{"compound": "ErPdGa4", "space_group": "Cmcm", "method": "ML-r2SCAN", "R(650 nm) [%]": 63.8}